Al with Mn in solid solution (650 K) by ML-r²SCAN -> free energy of segregation to grain boundaries -0.09 eV
Sn in Al at 550 K by ML-r²SCAN -> free energy of segregation to grain boundaries -0.67 eV
Ru with C in solid solution (450 K) by ML-r²SCAN -> free energy of segregation to grain boundaries -1.09 eV
Co with I in solid solution (750 K) by ML-r²SCAN -> free energy of segregation to grain boundaries -1.25 eV